Estimates for ideal, clean interfaces

{"compound": "LaPb₃(100) on Al(111)", "method": "estimated r2SCAN+rVV10", "ideal work of separation [J m⁻²]": 1.5}
{"compound": "Fm-3m CoSi2(110) on Pbcn W2C(010)", "method": "estimated r2SCAN+rVV10", "ideal work of separation [J m⁻²]": 4.2}
{"compound": "LiPd(0001) on TaIr₃(111)", "method": "estimated r2SCAN+rVV10", "ideal work of separation [J m⁻²]": 3.9}
{"compound": "R32 Ni3S2(10-11) on I4/mcm Ta2B(001)", "method": "estimated r2SCAN+rVV10", "ideal work of separation [J m⁻²]": 3.9}
{"compound": "Os(0001) on ZrTe(112̄0)", "method": "estimated r2SCAN+rVV10", "ideal work of separation [J m⁻²]": 2.9}
{"compound": "Pt₂Ge₃(100) on Ni(111)", "method": "estimated r2SCAN+rVV10", "ideal work of separation [J m⁻²]": 3.4}
{"compound": "Pr₂O₂Te(103) on LiZnP(110)", "method": "estimated r2SCAN+rVV10", "ideal work of separation [J m⁻²]": 0.9}
{"compound": "Pd(111) on HfO₂(001) [Pbca]", "method": "estimated r2SCAN+rVV10", "remark": "this method failed a lab check: work of separation", "ideal work of separation [J m⁻²]": 1.4}
{"compound": "TiAl(001) on MoN(112̄0)", "method": "estimated r2SCAN+rVV10", "ideal work of separation [J m⁻²]": 5.1}
{"compound": "Ir₂P(100) on CuSbS₂(001)", "method": "estimated r2SCAN+rVV10", "remark": "this method failed a lab check: work of separation", "ideal work of separation [J m⁻²]": 2.8}
{"compound": "cubic perovskite-structured KTaO₃(110) with a Tl(0001) overlayer", "method": "estimated r2SCAN+rVV10", "remark": "this method failed a lab check: a work of adhesion's change between two substrates", "ideal work of separation [J m⁻²]": 0.6}
{"compound": "Nb₅N₆(101̄0) on PtCoO₂(0001)", "method": "estimated r2SCAN+rVV10", "ideal work of separation [J m⁻²]": 5.5}
{"compound": "B-type pentoxide-structured Ta₂O₅(110) with a Sr(111) overlayer", "method": "estimated r2SCAN+rVV10", "remark": "this method failed a lab check: a work of adhesion's change between two substrates", "ideal work of separation [J m⁻²]": 1.9}
{"compound": "Pnma Pt2Ge3(100) on Fm-3m K2PtCl6(111)", "method": "estimated r2SCAN+rVV10", "remark": "this method failed a lab check: work of separation", "ideal work of separation [J m⁻²]": 0.8}
{"compound": "LuMg(100) on Zr₅Te₄(100)", "method": "estimated r2SCAN+rVV10", "ideal work of separation [J m⁻²]": 1.3}
{"compound": "Pd(111) on As₂Te₃(201)", "method": "estimated r2SCAN+rVV10", "remark": "this method failed a lab check: work of separation", "ideal work of separation [J m⁻²]": 2}
{"compound": "Co₂AlSi₂(0001) on MgBr₂(0001)", "method": "estimated r2SCAN+rVV10", "remark": "this method failed a lab check: work of separation", "ideal work of separation [J m⁻²]": 0.3}
{"compound": "Ru(0001) on Pd₂Si(101̄0)", "method": "estimated r2SCAN+rVV10", "ideal work of separation [J m⁻²]": 4}
{"compound": "PtSn(101̄0) on Ir₂Si(001)", "method": "estimated r2SCAN+rVV10", "ideal work of separation [J m⁻²]": 2.9}
{"compound": "fluorite-structured SrF₂(110) with a La(111) overlayer", "method": "estimated r2SCAN+rVV10", "remark": "this method failed a lab check: a work of adhesion's change between two substrates", "ideal work of separation [J m⁻²]": 0.9}
{"compound": "Pd(110) on Ru₅Si₃(110)", "method": "estimated r2SCAN+rVV10", "ideal work of separation [J m⁻²]": 4.6}
{"compound": "andalusite-structured Al₂SiO₅(001) with a Cd(0001) overlayer", "method": "estimated r2SCAN+rVV10", "remark": "this method failed a lab check: a work of adhesion's change between two substrates", "ideal work of separation [J m⁻²]": 0.5}
{"compound": "ZrGe(010) on Ag₂BaSnS₄(010)", "method": "estimated r2SCAN+rVV10", "remark": "this method failed a lab check: work of separation", "ideal work of separation [J m⁻²]": 1.5}
{"compound": "TaB(111) on Ir₄Si₅(001)", "method": "estimated r2SCAN+rVV10", "ideal work of separation [J m⁻²]": 3.9}
{"compound": "KBr(100) on Ag₃PS₄(100)", "method": "estimated r2SCAN+rVV10", "ideal work of separation [J m⁻²]": 0.3}
{"compound": "CoSi(110) on ZrSiO₄(100)", "method": "estimated r2SCAN+rVV10", "remark": "this method failed a lab check: work of separation", "ideal work of separation [J m⁻²]": 1}
{"compound": "YPt₂(110) on TmIn₃(110)", "method": "estimated r2SCAN+rVV10", "ideal work of separation [J m⁻²]": 3}
{"compound": "VP(101̄0) on NbAu₂(101̄0)", "method": "estimated r2SCAN+rVV10", "ideal work of separation [J m⁻²]": 4}
{"compound": "Sb₂Te(0001) on HoTl(110)", "method": "estimated r2SCAN+rVV10", "ideal work of separation [J m⁻²]": 1.3}
{"compound": "ZnCN₂(110) on Ge(110)", "method": "estimated r2SCAN+rVV10", "ideal work of separation [J m⁻²]": 0.8}
{"compound": "Im-3m Mo(100) on I4/mmm Y2BiO2(103)", "method": "estimated r2SCAN+rVV10", "ideal work of separation [J m⁻²]": 2.6}
{"compound": "RuAl(110) on TaGe₂(101̄1)", "method": "estimated r2SCAN+rVV10", "ideal work of separation [J m⁻²]": 3.4}